Output of a DFT surrogate for known or invented materials:

compound	symmetry	case	functional	result
Mo2N on top of O-terminated diamond (111)	-	-	ML-DFT (r2SCAN)	interface energy -3.85 J/m²
Ba5Sn2As6	#55	vacancy-mediated Ba self-diffusion, ion charge: 2, path: the easiest	ML-r²SCAN+rVV10 on a learned potential's paths	migration barrier 0.73 eV
Ca3Zn3Cd2Ge3	#139	-	ML-DFT (r2SCAN)	bulk modulus 57 GPa
ZrMo2 on top of AlN (000-1)	-	-	ML-DFT (r2SCAN)	interface energy 1.65 J/m²
LiNbO3	#62	-	ML-DD-r²SCANH	estimated band gap 4.56 eV
Cu (110)/single-layer phosphorene	-	-	ML-r²SCAN+rVV10	unrelaxed work of separation 1.67 J/m²
Ti2ZrN3	#164	neutral N vacancy (V_N), under nitrogen-rich conditions	ML-DFT (r2SCAN)	formation energy 2.96 eV
Nd2TiO5	#62	-	ML-DFT (r2SCAN)	electronic permittivity 4.21